Q: What does ML-r2SCAN meta-GGA give for the (01-12) surface of RaGeF6 (space group R-3)?
A: The ionization energy is 9.45 eV.

Q: What does ML-r2SCAN meta-GGA give for a VMoO5F(12-2) slab (space group P2_1, #4)?
A: The ionization energy is 8.67 eV.

Q: What does ML-r2SCAN meta-GGA give for a Ca3GaN3(0001) slab (space group P6_3/m, #176)?
A: The ionization energy is 4.10 eV.

Q: What does ML-r2SCAN+rVV10 give for an AgTe3I(021) slab (space group Pmna, #53)?
A: The ionization energy is 5.43 eV.